Machine-learning estimates, not calculations

The C_i–As_Al complex in wurtzite AlN [P63mc, no. 186] was studied in ML-predicted HSE06 hybrid DFT, where its binding energy (positive if they attract) (As_Al(+1) + C_i(0) → As_Al–C_i(+1)) equals 1.95 eV.

The W_Hf–C_O complex in polar orthorhombic HfO2 [Pca21, no. 29] was studied in ML-HSE06 hybrid DFT (remark: shallow levels aren't counted), where its transition level above valence band (+4/0) equals 2.57 eV.

Within ML-predicted HSE06 hybrid DFT, the Te_O–C_La complex in hexagonal La2O3 [P-3m1, no. 164] (remark: shallow levels aren't counted) is found to have a transition level above valence band (-3/-4) of 4.45 eV.

Interstitial Ni (Ni_i) diffusion in diamond-cubic Si (q=+2) was studied in ML-r2SCAN meta-GGA, where its migration barrier equals 0.53 eV.